iridium(001)/disilicon dinitride oxide (010) interface | ML-r²SCAN+rVV10 with HSE06 band edges | n-SBH: 4.46 eV
amorphous As27La12Si26Te35 | ML-r²SCAN with HSE06's shift (remark: a learned potential made the glass; this method failed a lab check) | estimated E_g (Tauc): 1.13 eV
1L-TiS3 contacted by AuIn2(111) | ML-r²SCAN+rVV10 with HSE06 band edges (remark: this method failed a lab check) | n-SBH: 0.17 eV
SiO2/HfO2 (amorphous, oxide dipole layer with Mo/Mg = 75/25) | ML-r2SCAN meta-GGA (remark: a learned potential made the glass; this method failed a lab check; the HfO2 is largely crystalline) | gate threshold voltage shift: -0.246 V
RaCl2O8 (space group Fddd, no. 70) | ML-r2SCAN meta-GGA | hole effective mass: 9.1 m_e
ytterbium(111) [Fm-3m]/YIr2(111) [Fd-3m] interface | ML-r²SCAN+rVV10 (remark: this method failed a lab check) | W_sep: 3.08 J/m2
C8H20Cu2Cl2Se (space group C2/c) | ML-r²SCAN+rVV10 | estimated band gap: 3.20 eV
nickel(111)/lanthanum oxybromide (001) interface | ML-r²SCAN+rVV10 with HSE06 band edges | n-SBH: 1.44 eV
Al(111) on IrO2(110) (rutile structure) | ML-r²SCAN+rVV10 (remark: this method failed a lab check) | W_sep: 3.70 J/m2
RuSb7Te16F48 (space group P1, no. 1) | ML-r²SCAN+rVV10 | G: 7.5 GPa
GaKSb2Se3O10 (space group P1, no. 1) | ML-r2SCAN meta-GGA | effective mass of electrons: 1.80 m_e
Si0.5Ge0.5/In0.4375Ga0.5625As interface grown on In0.3125Ga0.6875As(001) | ML-HSE06 + SOC (remark: this method failed a lab check) | band offset VBM(first layer) − VBM(second layer): 0.25 eV
amorphous 86.9P2O5–13.1ZrO2 (mol%) | ML-r²SCAN with HSE06's shift (remark: a learned potential made the glass; this method failed a lab check) | estimated E_g (Tauc): 6.19 eV
SiO2/HfO2 (amorphous, oxide dipole layer with La/Nb = 75/25) | ML-r2SCAN meta-GGA (remark: a learned potential made the glass; this method failed a lab check; the HfO2 is largely crystalline) | gate threshold voltage shift: -0.504 V
LaGeAsO6 (space group P-31c, no. 163) | ML-r2SCAN meta-GGA | hole effective mass: 4.3 m_e
Sr3Al2O5I2 (2L) | ML-r²SCAN+rVV10 (remark: this method failed a lab check) | work of separation W_sep: 0.288 J/m2
Ga3AsSe3 (space group Pmm2), neutral Se vacancy, Se-rich | ML-r2SCAN meta-GGA | formation enthalpy: 1.80 eV
Si2Co(Na2P2O7)2·2H2O (space group P-1, no. 2) | ML-r²SCAN+U | hole effective mass: 22.8 m_e
Rb2PdI6 (space group C2/c) | ML-r²SCAN and r²SCAN+rVV10 | static ε_r: 13.3
amorphous Se79Ta21 oxynitride with 18% N | ML-r2SCAN meta-GGA (remark: a learned potential made the glass) | estimated band gap including tail states: 2.39 eV
In0.625Al0.1875Ga0.1875P/In0.875Ga0.125P interface grown on GaAs(110) | ML-HSE06 + SOC (remark: this method failed a lab check) | band offset CBM(second layer) − CBM(first layer): -0.28 eV
Al2NbZr (space group Pnma, no. 62) | ML-r2SCAN meta-GGA | ΔE_f: -0.43 eV/atom
BaNb4O11 (space group P6322) | ML-r2SCAN meta-GGA | B_0: 167 GPa
C13H17IO3S3 (space group P-1, no. 2) | ML-r²SCAN+rVV10 | estimated band gap: 2.58 eV
C16H12ZnN6O4 (space group C2/c) | ML-r²SCAN+rVV10 | hole effective mass: 10.4 m_e
Pt3Si on top of a-Al2O3, with 4.5 interfacial O atoms per nm² | ML-r2SCAN meta-GGA (remark: a learned potential made the glass; this method failed a lab check) | effective work function of the metal on the dielectric: 5.81 eV
film of PdGa5 on gallium nitride (10-10) | ML-r2SCAN meta-GGA | energy per unit interface area: 0.97 J/m2
Ba2NF(10-14) [R-3m]/Ir3Si4(100) [Pnma] interface | ML-r²SCAN+rVV10 (remark: this method failed a lab check) | W_sep: 2.29 J/m2
Cu2Hf4S(10-1) surface (space group C2/m, no. 12) | ML-r2SCAN meta-GGA | electron work function: 3.85 eV
In0.3125Al0.6875As0.625P0.375/In0.3125Al0.6875As interface grown on GaAs(110) | ML-HSE06 + SOC (remark: this method failed a lab check) | band offset CBM(second layer) − CBM(first layer): -0.01 eV
amorphous Co53B25Fe12Zr10 | ML-r2SCAN meta-GGA (remark: a learned potential made the glass) | density ρ: 7.77 g cm⁻³
W2TaHf (space group P3m1, no. 156) | ML-r2SCAN meta-GGA (remark: without LO-TO splitting) | highest phonon wavenumber at q = 0 (without LO–TO splitting): 225 cm⁻¹